Predictions of a model fitted to DFT

formula, functional, remark, energy of formation from the elements [eV atom⁻¹]
amorphous B91Zn9 oxide, ML-r²SCAN+rVV10, a learned potential made the glass, -2.49
"amorphous Ge-Si-Se (32 at.% Si and 30 at.% Se, balance Ge)", ML-r²SCAN+rVV10, a learned potential made the glass, -0.03
amorphous B39Ca35Al26 oxide, ML-r²SCAN+rVV10, a learned potential made the glass, -3.06
"amorphous Co-Ta-Sc (27 at.% Ta and 17 at.% Sc, balance Co)", ML-r²SCAN, a learned potential made the glass, -0.01
"amorphous Fe-B-W (34 at.% B and 8 at.% W, balance Fe)", ML-r²SCAN, a learned potential made the glass, 0.01
amorphous B53Si37P10 oxide, ML-r²SCAN+rVV10, a learned potential made the glass, -2.66
amorphous silicon aluminum germanium oxide (Si0.5Al0.26Ge0.24O1.87), ML-r²SCAN+rVV10, a learned potential made the glass, -2.68
amorphous Si48W39Al13 oxynitride with 26% N, ML-r²SCAN+rVV10, a learned potential made the glass, -2.18
amorphous As28Ge37Si12Te23, ML-r²SCAN+rVV10, a learned potential made the glass, 0.09
"amorphous Ge-Te-S (37 at.% Te and 22 at.% S, balance Ge)", ML-r²SCAN+rVV10, a learned potential made the glass, -0.04
amorphous Ti-Si-O (cation ratio Ti:Si = 55:45), ML-r²SCAN+rVV10, a learned potential made the glass, -3.12
"amorphous Si0.463N0.537:H (33 at.% H, 2.855 g/cc)", ML-r²SCAN+rVV10, a learned potential made the glass, -0.63
amorphous Hf-W-Sc-O (cation ratio Hf:W:Sc = 87:7:6), ML-r²SCAN+rVV10, a learned potential made the glass, -3.59
amorphous aluminum tantalum oxide (Al0.62Ta0.38O1.88), ML-r²SCAN+rVV10, a learned potential made the glass, -3.12
"amorphous Ge-S-Se (34 at.% S and 31 at.% Se, balance Ge)", ML-r²SCAN+rVV10, a learned potential made the glass, -0.23
amorphous Mo67Hf29Si4, ML-r²SCAN, a learned potential made the glass, 0.12
"amorphous Te-Se-Sb-As (30 at.% Se, 17 at.% Sb and 12 at.% As, balance Te)", ML-r²SCAN+rVV10, a learned potential made the glass, 0.00
amorphous In67Hf33 oxide, ML-r²SCAN+rVV10, a learned potential made the glass, -2.48
"amorphous Co-B-Mo (33 at.% B and 13 at.% Mo, balance Co)", ML-r²SCAN, a learned potential made the glass, -0.01
amorphous W49B34Mo17, ML-r²SCAN, a learned potential made the glass, 0.06
amorphous Si88Te12 oxide, ML-r²SCAN+rVV10, a learned potential made the glass, -2.75
amorphous silicon potassium magnesium oxide (Si0.56K0.29Mg0.15O1.415), ML-r²SCAN+rVV10, a learned potential made the glass, -2.86
amorphous Hf-Zr-Si-O (cation ratio Hf:Zr:Si = 54:34:12), ML-r²SCAN+rVV10, a learned potential made the glass, -3.61
amorphous niobium hafnium titanium oxide (Nb0.59Hf0.29Ti0.12O2.295), ML-r²SCAN+rVV10, a learned potential made the glass, -3.13